# ML estimates for possibly hypothetical materials

ML-r2SCAN+rVV10 run on (011) BaY₂ZnO₅ surface (No. 62) finished: ionization energy = 4.7 eV